compound; symmetry; system; theory; result
SrLaAlS4; P21/m; (001) surface, from the bulk band edges; ML-r2SCAN+rVV10; E_vac − E_CBM 1.60 eV
BaCo2Ga6W3; I-4m2; -; ML-DFT (r2SCAN); L* value 77.1
GaSb0.5As0.5/Al0.75Ga0.25As0.25Sb0.75 heterojunction, pseudomorphic on GaAs0.5Sb0.5(001); -; -; ML-HSE06+SOC; predicted energy gap of GaAs0.5Sb0.5 0.74 eV
NbSbO5; Im-3m; -; ML-hybrid DFT (HSE06); electronic contribution to the polarizability 11.8 Å³ per formula unit